Estimates for ideal, clean interfaces

Formula; Functional; Remark; Result
P63/mmc LiNbO2(0001) on I4/mmm KAgO(101); ML-estimated r²SCAN+rVV10; -; work of separation per unit area 1.2 J/m^2
tetragonal In(101)/cubic Co₂MnGe(110) interface; ML-estimated r²SCAN+rVV10; -; work of separation per unit area 2.15 J/m^2
hexagonal Y₅Ge₃(101̄0)/cubic FeSi(110) interface; ML-estimated r²SCAN+rVV10; this method failed a lab check: work of separation; work of separation per unit area 3.27 J/m^2
tetragonal IrO₂(100)/trigonal HfS₂(0001) interface; ML-estimated r²SCAN+rVV10; this method failed a lab check: work of separation; work of separation per unit area 0.99 J/m^2
tetragonal Zr₉S₂(001)/tetragonal BaS₃(001) interface; ML-estimated r²SCAN+rVV10; this method failed a lab check: work of separation; work of separation per unit area 3.7 J/m^2
cubic Pt(100)/orthorhombic PbBr₂(001) interface; ML-estimated r²SCAN+rVV10; this method failed a lab check: work of separation; work of separation per unit area 1.04 J/m^2
orthorhombic YF₃(010)/cubic Cu₃VSe₄(110) interface; ML-estimated r²SCAN+rVV10; -; work of separation per unit area 0.43 J/m^2
cubic GeTe(100)/cubic CdSe(110) interface; ML-estimated r²SCAN+rVV10; -; work of separation per unit area 0.48 J/m^2
Rh(111) on top of MoN(101̄0) (δ-MoN type); ML-estimated r²SCAN+rVV10; this method has passed no lab check, and failed one on pairs that react; interface separation energy 3.41 J/m^2
Cmcm ZrSi2(021) on Fm-3m Ir(111); ML-estimated r²SCAN+rVV10; -; work of separation per unit area 4.67 J/m^2
W(110) [Im3̄m]/orthorhombic TaNi₃(100) interface; ML-estimated r²SCAN+rVV10; -; work of separation per unit area 5.27 J/m^2
Tl(0001) on top of La₂SiO₅(1̄01) (X1 oxyorthosilicate type); ML-estimated r²SCAN+rVV10; this method failed a lab check: a work of adhesion's change between two substrates; interface separation energy 0.48 J/m^2
tetragonal V₃S(110)/cubic Cu₃VS₄(110) interface; ML-estimated r²SCAN+rVV10; this method failed a lab check: work of separation; work of separation per unit area 1.53 J/m^2
Pnma SrNbO3(101) on Fm-3m CsF(100); ML-estimated r²SCAN+rVV10; this method failed a lab check: work of separation; work of separation per unit area 1.61 J/m^2
tetragonal Fe₂B(001)/rhombohedral B(011̄2) interface; ML-estimated r²SCAN+rVV10; this method failed a lab check: work of separation; work of separation per unit area 4.28 J/m^2
cubic Cs(110)/orthorhombic YScO₃(100) interface; ML-estimated r²SCAN+rVV10; this method failed a lab check: work of separation; work of separation per unit area 0.51 J/m^2